1. a-Zn<sub>0.52</sub>B<sub>0.36</sub>Zr<sub>0.12</sub>O<sub>1.3</sub>: ML-r2SCAN+rVV10 (remark: a learned potential made the glass) ΔE<sub>form</sub> -2.27 eV/atom
2. amorphous silicon bismuth oxynitride (Si<sub>0.72</sub>Bi<sub>0.28</sub>O<sub>1.07</sub>N<sub>0.527</sub>): ML-r2SCAN+rVV10 (remark: a learned potential made the glass) ΔE<sub>form</sub> -1.97 eV/atom
3. amorphous tellurium calcium oxynitride (Te<sub>0.84</sub>Ca<sub>0.16</sub>O<sub>1.479</sub>N<sub>0.241</sub>): ML-r2SCAN+rVV10 (remark: a learned potential made the glass) ΔE<sub>form</sub> -1.27 eV/atom
4. amorphous aluminum silicon calcium oxynitride (Al<sub>0.55</sub>Si<sub>0.36</sub>Ca<sub>0.09</sub>O<sub>1.033</sub>N<sub>0.402</sub>): ML-r2SCAN+rVV10 (remark: a learned potential made the glass) ΔE<sub>form</sub> -2.57 eV/atom